Estimated by a model fitted to DFT

When a P–B defect pair (P_Hf–B_Hf) in monoclinic HfO2 [P2_1/c] is calculated with ML-predicted HSE06, the E_bind for neutral defects (energy cost of separating the pair) is 4.28 eV. When a Fe–C defect pair (Fe_i–C_O) in β-Ga2O3 [C2/m] is calculated with ML-predicted HSE06, the E_bind for (C_O-Fe_i)× from C_O′ + Fe_i• (energy cost of separating the pair) is 1.29 eV. We ran ML-HSE06 on K on Si's site next to interstitial H in diamond cubic Si [Fd-3m] and found that its E_bind for neutral defects (energy cost of separating the pair) is 2.1 eV. We ran ML-HSE06 on an Y–P defect pair (Y_B–P_N) in c-BN and found that its E_bind for (P_N-Y_B)•• from P_N• + Y_B• (energy cost of separating the pair) is 1.3 eV.